Estimates for ideal, clean interfaces

| Formula | Functional | Remark | Work of separation [J m⁻²] |
|---|---|---|---|
| Ibam Ba2ZnSb2(010) on P42/mnm GeO2(100) | ML-predicted r²SCAN+rVV10 | - | 0.76 |
| Fm-3m PaN(111) on P6/mmm LaGa2(0001) | ML-predicted r²SCAN+rVV10 | - | 3.07 |
| cubic LaRh<sub>2</sub>(110)/cubic Au(111) | ML-predicted r²SCAN+rVV10 | - | 2.96 |
| cubic MgAu(110)/hexagonal PbI<sub>2</sub>(0001) | ML-predicted r²SCAN+rVV10 | this method failed a lab check: work of separation | 0.28 |
| F-43m CdTe(111)B on R-3m KNdTe2(0001) | ML-predicted r²SCAN+rVV10 | - | 0.51 |
| trigonal Sc<sub>2</sub>C(0001)/hexagonal Zr<sub>2</sub>InN(0001) | ML-predicted r²SCAN+rVV10 | - | 3.35 |
| cubic Au(110)/monoclinic Hf<sub>2</sub>Te(001) | ML-predicted r²SCAN+rVV10 | - | 1.74 |
| cubic Ti<sub>3</sub>AlC(100)/monoclinic TiO(20-1) | ML-predicted r²SCAN+rVV10 | - | 4.32 |
| tetragonal TiAlN<sub>2</sub>(001) [rock salt (100)]/cubic Cs<sub>2</sub>TeBr<sub>6</sub>(100) | ML-predicted r²SCAN+rVV10 | this method failed a lab check: work of separation | 0.37 |
| I41/amd YSi2(001) grown on P4/mmm K2PtCl4(111) | ML-predicted r²SCAN+rVV10 | this method failed a lab check: work of separation | 0.38 |
| Pm-3m TbHg(110) on P-3m1 Sc2C(0001) | ML-predicted r²SCAN+rVV10 | - | 2.24 |
| orthorhombic Ni<sub>2</sub>Si(001)/orthorhombic FeAl<sub>3</sub>Si<sub>2</sub>(001) | ML-predicted r²SCAN+rVV10 | - | 3.75 |
| Fm-3m ScB12(110) on C2/c Cu6Sn5(001) | ML-predicted r²SCAN+rVV10 | - | 2.42 |
| cubic Nb(111)/cubic AgBr(111) | ML-predicted r²SCAN+rVV10 | this method failed a lab check: work of separation | 2.14 |
| tetragonal Nb<sub>3</sub>B<sub>2</sub>(100)/orthorhombic FeAl<sub>6</sub>(001) | ML-predicted r²SCAN+rVV10 | - | 3.74 |
| monoclinic BaBiO<sub>3</sub>(010)/cubic CaO(100) | ML-predicted r²SCAN+rVV10 | - | 0.91 |